Machine-learning estimates, not calculations

| Formula | Functional | Remark | Separation work [J/m²] |
|---|---|---|---|
| cubic aluminum arsenide (111)A covered by α-Ti3AlC2(0001) | ML-estimated r2SCAN+rVV10 | this method failed a lab check: work of separation | 3.1 |
| hexagonal samarium(0001) covered by cubic yttrium hexaboride (111) | ML-estimated r2SCAN+rVV10 | - | 2.5 |
| wurtz-stannite Cu2MgSiS4(010) covered by β-NaN3(11-20) | ML-estimated r2SCAN+rVV10 | - | 0.3 |
| hexagonal gallium nitride (10-10) covered by trigonal MgO2H2(0001) | ML-estimated r2SCAN+rVV10 | - | 1.1 |
| I41/amd Zr9S2(001) on Pm-3m FeRh(100) | ML-estimated r2SCAN+rVV10 | - | 3.7 |
| cubic ruthenium aluminide (100) covered by tetragonal Hf2Ge(211) | ML-estimated r2SCAN+rVV10 | - | 5.4 |
| orthorhombic sodium pentasulfide (001) covered by hexagonal titanium monoselenide (10-10) | ML-estimated r2SCAN+rVV10 | this method failed a lab check: work of separation | 1.3 |
| cubic LaRh2(110) covered by Heusler Co2MnGe(110) | ML-estimated r2SCAN+rVV10 | - | 3.5 |
| orthorhombic Y3Ge5(011) covered by cubic LaZn(100) | ML-estimated r2SCAN+rVV10 | - | 2.3 |
| wurtzite copper(I) iodide (10-10) covered by orthorhombic Ag2BaSnS4(001) | ML-estimated r2SCAN+rVV10 | - | 0.3 |
| orthorhombic thorium disulfide (100) covered by cubic zinc selenide (110) | ML-estimated r2SCAN+rVV10 | - | 0.4 |
| trigonal praseodymium(III) oxide (0001) covered by α-Pa(101) | ML-estimated r2SCAN+rVV10 | this method failed a lab check: work of separation | 2.4 |
| tetragonal FeNi(001) covered by hexagonal chromium aluminum carbide (10-10) | ML-estimated r2SCAN+rVV10 | - | 3.4 |
| rhombohedral gallium fluoride (10-14) covered by trigonal silica(01-11) | ML-estimated r2SCAN+rVV10 | - | 1.7 |
| cubic ScPt3(111) covered by fcc platinum(110) | ML-estimated r2SCAN+rVV10 | - | 3.9 |
| Pnma SrNbO3(010) on I4/mmm SnF4(001) | ML-estimated r2SCAN+rVV10 | this method failed a lab check: work of separation | 3.2 |